According to ML-RPBE, the (2$\bar{1}$0) C$_{14}$H$_{10}$N$_4$O$_6$S surface in P$\bar{1}$, #2 has an adsorption energy of H by RPBE of 0.01 eV. At the ML-r²SCANh level, Au$_8$Sn$_2$Ca$_3$S$_8$O$_7$ in P$\bar{1}$, #2 (remark: without LO-TO splitting) shows a top optical phonon of 673 cm⁻¹. According to ML-r²SCAN+rVV10, K4Cu2Te2S in P-1 has a mean lattice thermal conductivity with one isotope of each element at 300 K by the Boltzmann equation in r2SCAN of 0.73 W/(m K). At the ML-r²SCAN+rVV10 with HSE06 band edges level, Zn(0001) on Sr-ended SrZrO3(101) (orthorhombic perovskite structure) shows an electron barrier of 1.76 eV. At the ML-r²SCAN+rVV10 level, Ga(010) on YVO4(110) (zircon structure) (remark: this method failed a lab check) shows a work of separation of 0.63 J/m². According to ML-DFT-r2SCAN, the (11$\bar{2}$0) GaSi$_6$P surface in R3m, #160 has a surface energy of 1.44 J/m². According to ML-r²SCAN+rVV10 with HSE06 band edges, ZrPtGe(001) on top of TaVO$_5$(100), coincidence cell 2 (remark: this method failed a lab check) has an electron barrier of 0.02 eV. According to ML-DFT-r2SCAN, SnRhIrTi in F$\bar{4}$3m, #216 has an estimated band gap of 0.00 eV. At the ML model of the study of adsorption in HSE06 (starting from r²SCAN's structures) level, the (401) Cu$_2$Sr$_3$Si$_2$ surface in C2/m, #12 shows an adsorption energy of H by HSE06 of -0.63 eV. At the ML-r²SCAN with HSE06 band edges level, promethium replacing calcium in Ca$_2$SiO$_4$ in I4/mmm, #139 (remark: further charges may be stable; 4f levels left out) shows a transition level above valence band (+1/0) of 5.83 eV. According to ML-r²SCAN+rVV10, TiZrSnC in P63mc has a bulk modulus of 142 GPa. According to ML-DFT-r2SCAN, Zn in contact with AlP(001) has an interface energy of 0.72 J/m².